The following values are all machine-learning estimates of the named functional's results, rather than calculations or measurements. Some random noise has been added.

ML-predicted HSE06 predicts the binding energy (neutral pair relative to its separate neutral parts, positive if bound) for the first-neighbour pair formed by a single Sb atom replacing Zr and the Sr-on-Zr substitution in HfZrO4 to be 5.0 eV.
The ML-predicted HSE06 functional places the neutral binding energy (referenced to the two isolated neutral defects, positive if pairing is favoured) for C substituting for Ga in the first coordination shell of a single Sr atom replacing Ga in wurtzite GaN at 3.3 eV.
Method: ML-predicted r2SCAN+rVV10; property: relaxed work of separation; structure: the In(101)/Sr-ended SrVO3(001) (cubic perovskite structure) junction incorporating an amount of Si equivalent to 1/4 ML (remark: this method has passed no lab check, and failed one on pairs that react); value: 0.8 J/m2.
For reference, the ML-predicted r2SCAN+rVV10 relaxed adhesion energy (work per area to split the interface, minimized over which surface keeps the impurity) for In(101) bonded to RuSi(110) (caesium chloride structure) with 3.7e14 N atoms per square centimetre in between (remark: this method has passed no lab check, and failed one on pairs that react) is 1.4 J/m2.
For the pair binding energy (energy of the isolated neutral defects minus that of the neutral pair) of the nearest-neighbour configuration of Ca occupying one Ge site and Ga occupying one Si site in SiGe, ordered as zinc blende (the real alloy is random), ML-predicted HSE06 yields about 0.4 eV.
Within the ML-predicted r2SCAN approximation, the bulk-to-interface transfer energy (dopant energy at the best interface site minus that in the semiconductor) for a single Cu interstitial at the interface of Cu on SiGe(110) (remark: an idealized interface) takes the value about -1.6 eV.
Modelling a single Ti interstitial at the Ge(001) face beneath a layer of YSb (remark: an idealized interface) with ML-predicted r2SCAN, one finds that the segregation energy (final minus initial energy as the dopant leaves the semiconductor interior for the best interface site) is -2.0 eV.
Using ML-predicted HSE06, we find that the pair binding strength (energy by which the neutral pair lies below its separate neutral constituents) for a single Ag interstitial and one Nb atom in place of a host Si atom in adjacent positions in the SiGe, ordered as zinc blende (the real alloy is random) lattice is 2.5 eV.
ML-predicted HSE06 puts the neutral-pair binding energy for a single C atom replacing N with one vanadium atom in an interstitial position as its nearest neighbour in wurtzite GaN at 4.2 eV.
